Estimates, from a fitted model

Each compound, then its ML-estimated incompressibility [gigapascals]
intermetallic ZrAgSn | 98
calcium barium oxide (CaBa7O12) | 74
palladium manganese fluoride (PdMnF6) | 24.6
YbAlGa | 69
europium magnesium fluoride (EuMgF4) | 72
intermetallic Ti0.73Rh0.27 | 152
LaFeAsO0.87F0.13 | 88
Fe1.09Mg0.91SiO4 (#227) | 183
samarium gadolinium selenide (SmGdSe3) | 69
Er2SiNi3 | 125
strontium bismuth oxide (SrBi2O4) | 26.5
potassium selenide (KSe) | 18.3
intermetallic Ir0.6Rh0.4 | 317
gadolinium silicide (GdSi4) | 95
La2PS7C | 39.7
iron nickel telluride (Fe0.2Ni0.8Te0.92) | 65